ML-r²SCAN gives tetragonal Sm10S19 (P42/n) (temperature: 300) a Tr(κL)/3 of the isotopically pure material at 300 K (BTE, r2SCAN functional) of 2.59 W/(m·K). ML-r²SCAN predicts that tetragonal Mg2SnAs2Se (I-4m2) (temperature: 300) has a Tr(κL)/3 of the isotopically pure material at 300 K (BTE, r2SCAN functional) of 15.2 W/(m·K). ML-r²SCAN predicts that monoclinic barium magnesium pyrophosphate (P21/c) (T/K = 300) has a kL (no isotope scattering) of 1.60 W/(m·K). ML-r²SCAN predicts that rhombohedral TlTbTe2 (R-3m) (T/K = 300) has a kL (no isotope scattering) of 1.14 W/(m·K). ML-r2SCAN+U gives monoclinic BaCr(PO4)2 (C2/m) (T/K = 300) a kL (no isotope scattering) of 3.06 W/(m·K). ML-r²SCAN gives Ba6Hf3Sc2Ta2O20 (P1) a Tr(κL)/3 of the isotopically pure material at 300 K (BTE, r2SCAN functional) of 3.4 W/(m·K). ML-r²SCAN gives orthorhombic AlV3O9 (P212121) (T/K = 300) a kL (no isotope scattering) of 1.73 W/(m·K). ML-r2SCAN+U gives monoclinic Li3Mo(PO4)2 (C2/m) (T/K = 300) a kL (no isotope scattering) of 4.8 W/(m·K). ML-r²SCAN predicts that monoclinic Ti4V2S3O9 (P21/c) (T/K = 300) has a kL (no isotope scattering) of 5.9 W/(m·K). ML-r2SCAN+rVV10 predicts that monoclinic MgCdTe2 (Cm) (temperature: 300) has a Tr(κL)/3 of the isotopically pure material at 300 K (BTE, r2SCAN functional) of 4.3 W/(m·K). ML-r2SCAN+U predicts that orthorhombic Fr2NiO2 (Pbcm) (T/K = 300) has a kL (no isotope scattering) of 1.11 W/(m·K). ML-r²SCAN gives tetragonal silver gallium sulfide (I-42d) (T/K = 300) a kL (no isotope scattering) of 0.98 W/(m·K).